Surrogate-model predictions

crystal & system & method & neutral binding energy [eV] \\
\hline
monoclinic Ga2O3 & Mo_Ga-Mn_i pair & surrogate HSE06 & 0.5 \\